Estimated by a model fitted to DFT

The Na-Mg pair (Na_Hf–Mg_Hf) in monoclinic HfO2 was studied in ML-predicted HSE, where its binding energy (positive if they attract) (Mg_Hf(-2) + Na_Hf(-3) → Mg_Hf–Na_Hf(-5)) equals -1.1 eV.